Every entry in this file is a machine-learned estimate of what the listed functional would return, not a calculated or measured result. Some random noise has been added.

Property: work of separation (relaxed separated slabs minus the joined interface, per unit area, with the impurity on its preferred side); system: Fe(110) bonded to SrF2(111) (fluorite structure) with 2.3 S atoms per square nanometre in between (remark: not checked against measurements); ML-r2SCAN value: 0.20 J/m2.
In the ML-r2SCAN description of the Ni(111)/rutile-type IrO2(110) boundary decorated with 5.0 atoms of B per square nanometre (remark: not checked against measurements), the relaxed film-substrate work of separation is 2.35 J/m2.
The ML-r2SCAN+rVV10 functional places the relaxed interfacial work of separation for Rh(111) on LaAlO3(10-14) (rhombohedral perovskite structure) with 1.1e15 Cl atoms per square centimetre where the two meet (remark: this method failed a lab check: a work of adhesion's change between two substrates) at about 0.78 J/m2.
Note on Re(0001) bonded to WO3(010) (monoclinic tungsten trioxide structure) with 4.5 atoms/nm² of O in between (remark: this method failed a lab check: a work of adhesion's change between two substrates): work of separation after relaxation with ML-r2SCAN+rVV10 is 1.2 J/m2.
Using ML-r2SCAN+rVV10, we find that the relaxed film-substrate work of separation for an interface holding F at a coverage of 3/4 ML between Ni(111) and ZrO2(001) (baddeleyite structure) (remark: this method failed a lab check: a work of adhesion's change between two substrates) is 1.6 J/m2.
The ML-r2SCAN prediction for the relaxed work of separation (impurity left on the energetically preferred surface) of Nb(110) in contact with Zr-ended orthorhombic perovskite-type CaZrO3(010) across an interface containing H impurities at 1.3e15 cm⁻² (remark: not checked against measurements) is about 1.06 J/m2.
The ML-r2SCAN+rVV10 functional places the relaxed work of separation (impurity left on the energetically preferred surface) for CuZn(110) on ZrN(001) (rock salt structure) with 1/2 ML of F between them (remark: this method has passed no lab check, and failed one on pairs that react) at 0.90 J/m2.
With ML-r2SCAN, the impurity-modified work of separation for the Re(0001)/MoO2(-101) (tugarinovite structure) interface with a sheet density of 9.9e14 N atoms per cm² (remark: not checked against measurements) is about 0.59 J/m².
For the Ni(001)/HfO2(001) (baddeleyite structure) junction incorporating O at a coverage of 0.67 ML (remark: this method failed a lab check: a work of adhesion's change between two substrates), ML-r2SCAN+rVV10 gives the impurity-modified work of separation as 0.6 J/m².
